# Estimates from a network trained on simulations

- amorphous As23Te10Se31S36: ML-r2SCAN+D3 (remark: a learned potential made the glass) per-atom formation energy 0.0 eV per atom
- amorphous Si0.84Y0.16O1.396N0.349: ML-r2SCAN meta-GGA (remark: a learned potential made the glass) per-atom formation energy -2.6 eV per atom
- NiGeP [P21/c], (100) face, from the bulk band edges: ML-HSE06 hybrid DFT VBM depth below vacuum 5.1 eV
- Cr2Mn3Al [P4/mmm]: ML-r2SCAN meta-GGA estimated electronic band gap 0.0 eV
- HgCd3Se4 [Pmn21], F_Se, in the growth that favours it most: ML-r2SCAN+rVV10 with HSE06 band edges (remark: further charges may be stable) formation energy with the Fermi level at midgap 0.8 eV
- Sr2ScWO6 [Fdd2]: ML-r2SCAN+U conduction-band effective mass 1.0 m_0
- Nd4Mn4Al2Zn2O15 [P-1]: ML-r2SCAN meta-GGA B0 155 GPa
- SrMg3Si [P21/m]: ML-r2SCAN meta-GGA G 24 GPa
- amorphous Si0.59Al0.27B0.07Zr0.07O0.934N0.597: ML-r2SCAN+rVV10 (remark: a learned potential made the glass) energy of formation ΔEf -2.2 eV per atom
- junction between KTa0.75Sb0.25O3 and SrHf0.75Sn0.25O3, (001) orientation, at the in-plane lattice constant of KTaO3: an ML model of a dielectric-dependent hybrid + spin-orbit coupling (remark: this method failed a lab check) electron barrier from KTa0.75Sb0.25O3 into SrHf0.75Sn0.25O3 2.6 eV
- monolayer MoTe2 on Sc(0001): ML-r2SCAN+rVV10 unrelaxed W_sep 1.6 J m-2
- Rb3MnO4 [I-42m]: ML-r2SCAN+U hole effective mass 7 m_0
- amorphous 36.9In2O3-46.8SiO2-11.3SnO2-5Ga2O3 (mol%): ML-r2SCAN meta-GGA (remark: a learned potential made the glass) total dielectric constant (electronic + ionic) 11
- Cu3Se8 [R-3], (10-11) face: ML-BEEF-vdW, on RPBE's structures adsorption energy ΔE_ads of CO calculated with the BEEF-vdW functional -0.3 eV
- Mg2Au contact to 3C-SiC(100): ML-r2SCAN meta-GGA areal energy density of the interface 1.7 J m-2
- amorphous 87Bi2O3·13Y2O3: ML-r2SCAN+rVV10 (remark: a learned potential made the glass) energy of formation ΔEf -1.6 eV per atom